None of the values below was calculated or measured; each is a machine-learned estimate of what the named method would yield. Some random noise has been added.

Applied to the 1NN complex of an extra vanadium atom between lattice sites with the Mn_i defect in silicon (remark: all defects neutral), ML-HSE06 gives the defect-defect binding energy as 1.4 eV.
ML-HSE06 neutral-state binding energy for a pair of adjacent defects in monoclinic HfO2 comprising a single O vacancy and one As atom in place of a host O atom: about 3.98 eV.
Question: For Si containing one Cr atom in place of a host Si atom and an interstitial W atom as nearest neighbours, what is the binding energy (drop in energy from two distant neutral defects to one neutral pair) in ML-HSE06? Answer: 2.46 eV.
Checked the ML-HSE06 pairing energy (isolated neutral defects minus neutral pair, positive if bound) for the nearest-neighbour configuration of the Zr interstitial and the Pt_i defect in anatase TiO2 and got 0.1 eV.
As for Ta(110)/MoSi-ended Mo3Si(001) (A15 structure) with an amount of Cl equivalent to 3/4 ML between film and substrate (remark: this method has passed no lab check, and failed one on pairs that react), the relaxed work of separation (cost per unit area of detaching the film, with the impurity on the more favourable face) with ML-r2SCAN+rVV10 comes out at 0.37 J/m².
According to ML-HSE06, the association energy (energy released on pairing, with all species neutral) for the In-on-Ge substitution directly beside Cd substituting for Ge in SiGe, ordered as zinc blende (the real alloy is random) equals about 0.58 eV.
Next is substitutional O on the As site with Zr at an interstitial site as its nearest neighbour in zinc-blende GaAs, where ML-HSE06 puts the neutral binding energy (referenced to the two isolated neutral defects, positive if pairing is favoured) at about 1.7 eV.
The ML-HSE06 neutral complex binding energy for a single Sc interstitial with the Ba_Si substitutional defect as its nearest neighbour in β-Si3N4 is 5.0 eV.
We consider the Al_Si substitutional defect at the junction of ZrGe2 and SiGe(110) (remark: an idealized interface), for which the ML-r2SCAN interface segregation energy is -0.3 eV.
The table lists the ML-HSE06 pair binding strength (energy by which the neutral pair lies below its separate neutral constituents) for monolayer WS2 with a single N atom replacing S sitting right next to Be substituting for W as about 1.0 eV.
Our ML-HSE06 estimate of the neutral-pair binding energy (positive when the pair is more stable than its separate neutral parts) for a defect pair in wurtzite ZnO with Bi on the Zn sublattice next to one Ge atom in place of a host Zn atom is 0.75 eV.
System: substitutional B on the Si site at the plane of contact between VGe2 and Si(111) (remark: an idealized interface); functional: ML-r2SCAN; best-site segregation energy (interface minus semiconductor interior): about -1.0 eV.
Question: For Mg(0001)/rock salt-type LiF(110) with an amount of B equivalent to 0.67 ML between film and substrate (remark: this method failed a lab check: a work of adhesion's change between two substrates), what is the relaxed work of separation in ML-r2SCAN+rVV10? Answer: 0.7 J/m2.
In ML-HSE06, the neutral binding energy (referenced to the two isolated neutral defects, positive if pairing is favoured) associated with a complex of Te substituting for O and the F-on-O substitution at nearest-neighbour separation in wurtzite BeO is -0.42 eV.
ML-HSE06 | bulk 2H-MoS2 with one Cl atom in place of a host S atom sitting right next to Bi occupying one S site | binding energy (drop in energy from two distant neutral defects to one neutral pair) | 1.1 eV
The ML-HSE06 value of the neutral-state binding energy for a single Fe interstitial and the Pd interstitial on neighbouring sites in GeO2 (P42/mnm) is about 0.66 eV.
Estimated pair dissociation energy (energy needed to split the neutral pair into isolated neutral defects) for Ca at a site normally held by Ti and Cl at an interstitial site side by side in tetragonal SrTiO3 (ML-HSE06): 0.9 eV.
